Ca11Al2Cu6BiCl4O20 (space group Amm2) was studied in ML-r2SCAN+rVV10, where its bulk elastic modulus equals 105 GPa.
Hf3ZrFePO12 (space group Fdd2) was studied in ML-r2SCAN+U, where its bulk elastic modulus equals 199 GPa.
Within ML-r2SCAN+rVV10, LiYIn2Cl6 (space group P21/c) is found to have a bulk elastic modulus of 23 GPa.
Ca3Ga4Ge4 (space group C2/m) was studied in ML-r²SCAN, where its bulk elastic modulus equals 56 GPa.